## (11-3)-oriented SrMgAl2O5 surface in P21/c
ML-DFT-r2SCAN results
surface energy: 1.38 J/m²

## Hf5Ge3/ZnO(10-10) contact
ML-r²SCAN with HSE06 band edges results
remark: this method failed a lab check
electron barrier: -0.27 eV

## Ni7SnTa16O48 in P-1
ML-r²SCAN+U+rVV10 results
shear modulus: 93 GPa

## La2MgO in R-3m
ML-DFT-r2SCAN results
resistivity at 300 K: 60 μΩ cm

## 33.3Nb2O5·40TeO2·26.7ZrO2 glass
ML-r²SCAN+rVV10 results
remark: a learned potential made the glass
density: 4.89 g/cm³

## La4Zn3O10 in Cmce, La_Zn + Zn_La antisite pair, charge: 0
ML-r²SCAN+U results
energy to exchange two nearby atoms: 3.04 eV

## Ba2Sc2(B2O5)(BO3)2 in C2/c, H_i, at the chemical potential limit most favorable to the defect
ML-r²SCAN with HSE06 band edges results
remark: further charges may be stable
formation energy with Fermi level in mid gap: 1.11 eV

## Ba3As14(010) (P21/c)/Bi2Al4O9(100) (Pbam) heterointerface, fit 2
ML-r²SCAN+rVV10 with HSE06 band edges results
valence offset (film less substrate): 1.24 eV

## NiTa2O6 (nickel tantalate) in P21/c
ML-r²SCAN+U, with HSE06's ε∞ results
static dielectric constant: 30.2

## ScPt(111) (Pm-3m)/AgCl(100) (Fm-3m) contact
ML-r²SCAN+rVV10 with HSE06 band edges results
remark: this method failed a lab check
electron barrier: 0.43 eV

## (100)-oriented MnRhZn2 surface in Fm-3m
ML-DFT-r2SCAN results
surface energy: 1.68 J/m²

## In0.1875Ga0.8125P0.8125Sb0.1875–Si heterointerface, coherently strained to (001)-oriented In0.5625Ga0.4375P
ML-HSE06 + SOC results
remark: this method failed a lab check
electron barrier from the first layer into the second: -0.82 eV